These calculated values have been blurred a little, so none is exact.

We consider Sc replacing Al, Ga or In at the interface of In$_{0.5}$Al$_{0.5}$As grown on (001) In$_{0.5}$Ga$_{0.5}$As (1.44×10¹⁴ cm⁻²), for which the approximate HSE06 partition energy (inside In0.5Al0.5As less inside In0.5Ga0.5As) is 0.0 eV.
In the case of the Ge/Si$_{0.25}$Ge$_{0.75}$(001) heterojunction with an interfacial Ge or Si atom replaced by Te (1.59×10¹⁴ cm⁻²) (remark: the alloy is an ordered stand-in), the partition energy (inside Ge less inside Si0.25Ge0.75) from approximate HSE06 is -0.04 eV.
With the approximate r2SCAN functional, the partition energy (inside Si0.5Ge0.5 less inside Si) for antimony substituted for germanium or silicon at the interface of Si$_{0.5}$Ge$_{0.5}$ grown on Si(001) (1.69×10¹⁴ cm⁻²) (remark: the alloy is an ordered stand-in) works out to about -0.08 eV.
The approximate HSE06 number for the partition energy (inside Al0.25Ga0.75As less inside GaAs) of Se substituting for As at the Al$_{0.25}$Ga$_{0.75}$As/GaAs(001) heterointerface (1.56×10¹⁴ cm⁻²) is about -0.09 eV.
The approximate r2SCAN value of the partition energy (inside Si0.75Ge0.25 less inside Si) for Sn in place of Ge or Si at the interface of Si0.75Ge0.25 on Si(110) (1.19×10¹⁴ per cm²) (remark: the alloy is an ordered stand-in) is -0.04 eV.
For P in place of Ge or Si at the interface of Si0.5Ge0.5 on Ge(001) (1.55×10¹⁴ per cm²) (remark: the alloy is an ordered stand-in), the approximate r2SCAN partition energy (inside Si0.5Ge0.5 less inside Ge) is about -0.28 eV.
If approximate r2SCAN is used for B_Al or B_Ga at the AlAs/GaAs(001) interface (1.56×10¹⁴ cm⁻²), the resulting partition energy (inside AlAs less inside GaAs) is 0.1 eV.
The partition energy (inside In0.5Ga0.5P less inside GaAs) obtained with approximate r2SCAN for Al in place of Ga or In at the interface of In0.5Ga0.5P on GaAs(001) (1.56×10¹⁴ per cm²) is about -0.3 eV.
Evaluating the partition energy (inside Ge less inside Si0.25Ge0.75) for the Ge/Si$_{0.25}$Ge$_{0.75}$(001) heterojunction with an interfacial Ge or Si atom replaced by Al (1.59×10¹⁴ cm⁻²) (remark: the alloy is an ordered stand-in) with approximate HSE06 gives about -0.20 eV.
Modelling Sb substituting for As at the In$_{0.25}$Ga$_{0.75}$As/GaAs(001) heterointerface (1.56×10¹⁴ cm⁻²) with approximate r2SCAN, one finds that the partition energy (inside In0.25Ga0.75As less inside GaAs) is -0.18 eV.
In the case of Be_Ga or Be_In at the In$_{0.5}$Ga$_{0.5}$P/GaAs(001) interface (1.56×10¹⁴ cm⁻²), the partition energy (inside In0.5Ga0.5P less inside GaAs) from approximate HSE06 is about 0.2 eV.
The entry for lead substituted for germanium or silicon at the interface of Si$_{0.75}$Ge$_{0.25}$ grown on Si(110) (1.19×10¹⁴ cm⁻²) (remark: the alloy is an ordered stand-in) records the approximate HSE06 partition energy (inside Si0.75Ge0.25 less inside Si) as 0.15 eV.
With approximate r2SCAN, the partition energy (inside In0.5Ga0.5As less inside InP) for Sc in place of Ga or In at the interface of In0.5Ga0.5As on InP(001) (1.43×10¹⁴ per cm²) is about 0.2 eV.
